Estimated by a model fitted to DFT

R-3 CaSnO3(10-14) on Pnma LaFeO3(100); estimated r2SCAN+rVV10; interfacial work of separation 1.73 J/m²
PtSn (10-10) on a Sr2TiO4 (001) substrate; estimated r2SCAN+rVV10 (remark: this method failed a lab check: work of separation); interfacial work of separation 0.81 J/m²